formula & functional & shortest interatomic distance across the interface [Å] \\
\hline
tetragonal Zr₅Te₄(110)/quartz-type AlAsO₄(101̄2) stack, coincidence cell 4 & ML-r2SCAN+rVV10 & 2.0 \\
C2/m Ni3Sn4(001) on Im-3m W(111), fit 3 & ML-r2SCAN+rVV10 & 2.5 \\
zircon-type CaCrO₄(110)/tetragonal FeF₂(001) stack & ML-r2SCAN+rVV10 & 2.0 \\
orthorhombic PtO₂(010)/B1 AlN(100) stack & ML-r2SCAN+rVV10 & 1.7 \\
B1 TbTe(100)/rhombohedral Ca₂Pt₃O₈(0001) stack & ML-r2SCAN+rVV10 & 2.0 \\
rhombohedral ZnPdF₆(011̄2)/cubic Si(110) stack & ML-r2SCAN+rVV10 & 1.6 \\
tetragonal Co₂B(101)/tetragonal WB(001) stack & ML-r2SCAN+rVV10 & 1.9 \\
layered LiNbO₂(0001)/β-SiB₃(110) stack & ML-r2SCAN+rVV10 & 2.0 \\